ML-r2SCAN with HSE06's shift predicts that amorphous Hf73Mo22Nb5 oxide (remark: a learned potential made the glass; this method failed a lab check) has an estimated Tauc gap of 3.9 eV.
ML-r2SCAN with HSE06's shift gives amorphous S33Ga34Te33 (remark: a learned potential made the glass; this method failed a lab check) an estimated Tauc gap of 1.0 eV.
ML-r2SCAN with HSE06's shift gives amorphous aluminum lanthanum hafnium oxide (Al0.7La0.2Hf0.1O1.55) (remark: a learned potential made the glass; this method failed a lab check) an estimated Tauc gap of 6.1 eV.
ML-r2SCAN with HSE06's shift predicts that amorphous Al64Na36 oxide (remark: a learned potential made the glass; this method failed a lab check) has an estimated Tauc gap of 4.9 eV.
ML-r2SCAN with HSE06's shift predicts that amorphous silicon sodium barium oxide (Si0.62Na0.21Ba0.17O1.515) (remark: a learned potential made the glass; this method failed a lab check) has an estimated Tauc gap of 5.9 eV.
ML-r2SCAN with HSE06's shift gives a-S-Si-Ge (13 at.% Si and 9 at.% Ge, balance S) (remark: a learned potential made the glass; this method failed a lab check) an estimated Tauc gap of 2.5 eV.
ML-r2SCAN with HSE06's shift gives amorphous germanium tantalum silicon hafnium oxide (Ge0.31Ta0.28Si0.21Hf0.2O2.14) (remark: a learned potential made the glass; this method failed a lab check) an estimated Tauc gap of 5.2 eV.
ML-r2SCAN with HSE06's shift gives a-Te-Al-S (16 at.% Al and 13 at.% S, balance Te) (remark: a learned potential made the glass; this method failed a lab check) an estimated Tauc gap of 0.7 eV.
ML-r2SCAN with HSE06's shift predicts that amorphous Mo58B42 oxide (remark: a learned potential made the glass; this method failed a lab check) has an estimated Tauc gap of 4.1 eV.
ML-r2SCAN with HSE06's shift predicts that amorphous hafnium tantalum germanium titanium oxide (Hf0.36Ta0.29Ge0.2Ti0.15O2.145) (remark: a learned potential made the glass; this method failed a lab check) has an estimated Tauc gap of 4.5 eV.
ML-r2SCAN with HSE06's shift predicts that amorphous hafnium aluminum zirconium oxide (Hf0.78Al0.13Zr0.09O1.935) (remark: a learned potential made the glass; this method failed a lab check) has an estimated Tauc gap of 5.4 eV.
ML-r2SCAN with HSE06's shift gives a-Ga-Se-As-Sb (27 at.% Se, 24 at.% As and 21 at.% Sb, balance Ga) (remark: a learned potential made the glass; this method failed a lab check) an estimated Tauc gap of 0.7 eV.
ML-r2SCAN with HSE06's shift predicts that a-HfSiAlON (23.5 at.% Hf, 11 at.% Si, 4.7 at.% Al, 30.4 at.% O and 30.4 at.% N) (remark: a learned potential made the glass; this method failed a lab check) has an estimated Tauc gap of 3.7 eV.
ML-r2SCAN with HSE06's shift predicts that amorphous Hf64La26Sc10 oxynitride with 34% N (remark: a learned potential made the glass; this method failed a lab check) has an estimated Tauc gap of 3.5 eV.
ML-r2SCAN with HSE06's shift predicts that amorphous tantalum aluminum bismuth barium oxide (Ta0.65Al0.17Bi0.15Ba0.03O2.135) (remark: a learned potential made the glass; this method failed a lab check) has an estimated Tauc gap of 4.5 eV.
ML-r2SCAN with HSE06's shift gives a-Se-As-Nb (36 at.% As and 14 at.% Nb, balance Se) (remark: a learned potential made the glass; this method failed a lab check) an estimated Tauc gap of 1.4 eV.
ML-r2SCAN with HSE06's shift gives amorphous germanium tantalum magnesium oxide (Ge0.41Ta0.3Mg0.29O1.86) (remark: a learned potential made the glass; this method failed a lab check) an estimated Tauc gap of 4.9 eV.
ML-r2SCAN with HSE06's shift predicts that amorphous In-doped La2O3 (11 cation % In) (remark: a learned potential made the glass; this method failed a lab check) has an estimated Tauc gap of 4.5 eV.
ML-r2SCAN with HSE06's shift gives amorphous Ge52Ti36Hf12 oxide (remark: a learned potential made the glass; this method failed a lab check) an estimated Tauc gap of 4.5 eV.
ML-r2SCAN with HSE06's shift predicts that a-Te-Sb-Si-Sn (32 at.% Sb, 20 at.% Si and 2 at.% Sn, balance Te) (remark: a learned potential made the glass; this method failed a lab check) has an estimated Tauc gap of 0.7 eV.
ML-r2SCAN with HSE06's shift predicts that amorphous Zr48Ta33Ba19 oxide (remark: a learned potential made the glass; this method failed a lab check) has an estimated Tauc gap of 5.0 eV.
ML-r2SCAN with HSE06's shift gives amorphous Si74Ti15Al11 oxynitride with 30% N (remark: a learned potential made the glass; this method failed a lab check) an estimated Tauc gap of 3.7 eV.
ML-r2SCAN with HSE06's shift gives a-Te-As-Sb (23 at.% As and 19 at.% Sb, balance Te) (remark: a learned potential made the glass; this method failed a lab check) an estimated Tauc gap of 0.6 eV.
ML-r2SCAN with HSE06's shift predicts that amorphous niobium tellurium oxide (Nb0.76Te0.24O2.38) (remark: a learned potential made the glass; this method failed a lab check) has an estimated Tauc gap of 3.9 eV.
ML-r2SCAN with HSE06's shift predicts that a-S-Si-In-Te (34 at.% Si, 16 at.% In and 14 at.% Te, balance S) (remark: a learned potential made the glass; this method failed a lab check) has an estimated Tauc gap of 1.3 eV.
ML-r2SCAN with HSE06's shift predicts that a-AlCaON (35.4 at.% Al, 9.4 at.% Ca, 40.3 at.% O and 14.9 at.% N) (remark: a learned potential made the glass; this method failed a lab check) has an estimated Tauc gap of 4.5 eV.
ML-r2SCAN with HSE06's shift gives amorphous tantalum titanium hafnium oxide (Ta0.67Ti0.24Hf0.09O2.335) (remark: a learned potential made the glass; this method failed a lab check) an estimated Tauc gap of 4.4 eV.
ML-r2SCAN with HSE06's shift gives amorphous hafnium tungsten niobium oxide (Hf0.57W0.27Nb0.16O2.35) (remark: a learned potential made the glass; this method failed a lab check) an estimated Tauc gap of 4.1 eV.
ML-r2SCAN with HSE06's shift predicts that amorphous Sn49Mo26B25 oxide (remark: a learned potential made the glass; this method failed a lab check) has an estimated Tauc gap of 3.7 eV.
ML-r2SCAN with HSE06's shift predicts that amorphous indium tantalum silicon oxide (In0.7Ta0.24Si0.06O1.77) (remark: a learned potential made the glass; this method failed a lab check) has an estimated Tauc gap of 3.3 eV.
ML-r2SCAN with HSE06's shift predicts that amorphous Si69Hf31 oxide (remark: a learned potential made the glass; this method failed a lab check) has an estimated Tauc gap of 6.3 eV.
ML-r2SCAN with HSE06's shift gives amorphous zirconium bismuth titanium oxide (Zr0.69Bi0.17Ti0.14O1.915) (remark: a learned potential made the glass; this method failed a lab check) an estimated Tauc gap of 4.1 eV.